Compound; Space group; System; Functional; Remark; Result
Al0.4375Ga0.5625As0.8125Sb0.1875/CdS heterostructure, pseudomorphic on InP(110); -; -; ML-HSE06+SOC; this method failed a lab check; Ev(first layer) - Ev(second layer) 1.54 eV
bilayer NbPd2Se3; -; -; ML-r²SCAN+rVV10; this method failed a lab check; W_sep 0.380 J m⁻²
Ca2P7I; No. 11; -; ML-r²SCAN+rVV10; -; effective hole mass 1.11 m_0
SrMgZnAs2; No. 156; -; ML-r²SCAN; -; static dielectric constant ε0 16.1
Tm3Al2; No. 136; -; ML-r²SCAN; -; bulk resistivity at room temperature 154 μΩ cm
amorphous Fe67B21Cr8Si4; -; -; ML-r²SCAN; a learned potential made the glass; material density 7.09 g cm⁻³
Ca12Mg3Si4; No. 220; -; ML-r²SCAN; -; E_form -0.27 eV atom⁻¹
Co(0001)/W-terminated W2B(001) interface; -; -; ML-r²SCAN+rVV10; this method failed a lab check; ideal work of separation 5.37 J m⁻²
Ti3Sb on AlAs(001); -; -; ML-r²SCAN; -; energy per unit interface area 0.32 J m⁻²
Al3InBi4S12; No. 14; -; ML-r²SCAN+U; -; predicted electronic band gap 2.02 eV
GeTeS; No. 9; -; ML-r²SCAN+rVV10; -; bulk elastic modulus 18.4 GPa
Pd15PtGa4; No. 123; -; ML-r²SCAN; -; shear modulus μ 45.9 GPa
Ge0.83Ta0.14Sc0.03O1.16N0.6 glass; -; -; an ML model of a learned potential; -; mass density ρm 4.56 g cm⁻³
(2 0 -1)-oriented UGa6 surface; No. 12; -; ML-r²SCAN; -; vacuum work function 4.22 eV
Nb9Al8Cu3Ru16; P3m1; -; ML-r²SCAN; -; shear modulus μ 110 GPa
Na2Lu2B2WO10; P21/c; (010) surface; ML-r²SCAN; -; E_vac − E_VBM 5.97 eV
crystalline Ta3TiN4 deposited on a-HfO2, with 2 interfacial O atoms per nm²; -; -; ML-r²SCAN; "a learned potential made the glass; this method failed a lab check"; effective work function 4.18 eV
ZrSi2/GaN(10-10) Schottky contact; -; -; ML-r²SCAN; -; energy per unit interface area 0.76 J m⁻²
Sc2Rh5InB2; No. 127; -; ML-r²SCAN; -; bulk resistivity at room temperature 27.1 μΩ cm
amorphous SiO2/HfO2 with an oxide layer of 50% B and 50% Th; -; -; ML-r²SCAN; "a learned potential made the glass; this method failed a lab check; the HfO2 is largely crystalline"; shift in threshold voltage -0.330 V
Yb2AsPPd12; No. 35; -; ML-r²SCAN; -; predicted electronic band gap 0.00 eV
KHgSb; P63/mmc; -; ML-r²SCAN+rVV10; -; bulk elastic modulus 27.2 GPa
monoclinic Ba2ZnO3(001)/tetragonal CuInSe2(101) stack; -; -; ML-r²SCAN+rVV10 with HSE06 band edges; -; Ev(film) - Ev(substrate) -1.62 eV
amorphous Ta51Zr41Ba8 oxide; -; -; ML-r²SCAN+rVV10; a learned potential made the glass; ΔEf -3.32 eV atom⁻¹